Read every value below as a machine-learned estimate of what the stated method would give, not as a calculation or measurement. Some random noise has been added.

Modelling Ru(0001) bonded to rock salt-type LiF(001) with an amount of Cl equivalent to 3/4 ML in between (remark: not checked against measurements) with ML-estimated r2SCAN, one finds that the relaxed adhesion energy (work per area to split the interface, minimized over which surface keeps the impurity) is 0.01 J/m2.
The short answer is that the ML-estimated r2SCAN work of adhesion (energy per area to part the interface into relaxed surfaces, leaving the impurity where the energy is lower) for W(110) on Ni2Si(210) (Co2Si structure) with 7.3 H atoms per square nanometre trapped beneath the film (remark: not checked against measurements) is about 2.81 J/m².
Q: What is the ML-estimated HSE06 pair stabilization energy (energy saved by combining two neutral defects into a neutral complex) for a defect pair in InP (F-43m) with substitutional Bi on the In site next to the H_P substitutional defect? A: about 2.2 eV.
Evaluating the binding energy for bulk hexagonal BN containing the Cd_B substitutional defect and a single Bi atom replacing N as nearest neighbours (remark: all defects neutral) with ML-estimated HSE06 gives 3.9 eV.
Applied to substitutional As where PtSi (MnP type) meets Ge(111) (remark: an idealized interface), ML-estimated r2SCAN gives the best-site segregation energy as about -0.6 eV.
In the case of the Ru(0001)-on-Si-ended La2SiO5(010) (X1 oxyorthosilicate structure) interface carrying 3.2 atoms of S per square nanometre (remark: not checked against measurements), the relaxed interfacial work of separation from ML-estimated r2SCAN is 0.32 J/m2.
ML-estimated HSE06 | the 1NN complex of an extra Nb atom between lattice sites with Y occupying one La site in LaAlO3 | neutral complex binding energy | 2.2 eV
For a film of TiN(001) on CrB-type NbB(010) with Cl impurities at 9.6e14 cm⁻² at the interface (remark: not checked against measurements), we find the ML-estimated r2SCAN relaxed interfacial work of separation to be 0.3 J/m2.
Based on ML-estimated HSE06, the neutral complex binding energy for a complex of B substituting for Al and a single O atom replacing As at nearest-neighbour separation in AlAs (F-43m) is estimated at 0.81 eV.
We report the ML-estimated HSE06 neutral-pair binding energy for substitutional W on the Ge site with Na occupying one Ge site as its nearest neighbour in Ge (Fd-3m) as about 1.75 eV.
